Estimates, from a fitted model

# ML-estimated v_L [km s⁻¹]; ML-estimated highest optical phonon frequency [cm⁻¹]; ML-estimated Hill shear modulus [GPa]
Ca2 Se2 Si1 Te2: 3.6 440 17.4
Ce1 P2 Rh2: 5.5 410 76
Al1 Ni2 Sb1 Zr2: 5.6 317 68
orthorhombic F2 Pt1 (P212121, #19): 3.7 496 22.4
Co2 H3 Li1 O6: 5.4 2151 30.6
Ru1 Si1 Y2: 5.0 340 40.7
Ba3 Cr3 O14 Si1: 4.4 1038 20.6
Cd1 P1 Te3: 2.8 408 13.9
Be0.1Mg0.9O: 10 626 123
Fe2 I7 Tl1: 2.1 208 6.6
Ge7N4 (C2/m): 5.2 630 47.6
Cl7 La1 Rb4: 3.1 239 7.3
C2 Ge1 Zr3: 6.9 600 116
Cu2Ga0.15Ge0.85Se3: 3.6 288 22.3
Mg1.98Zn0.02Si0.44Sn0.55Bi0.01: 5.7 269 38.3
Ba0.42Ni4Sb9.4Sn2.6 (Im-3): 4.2 221 41.9
K8Zn16.29Cu1.71Sb28: 3.4 212 19.0
S1 Si2: 6.1 556 28.7
YGa1.95Al0.05: 5.0 288 55
KEuGeSe4 (P21): 2.8 290 11.4
Cr2RhC: 6.3 560 107
cubic Zr1.12Rh0.98Sn0.396Sb0.504 (F-43m, #216): 5.1 238 61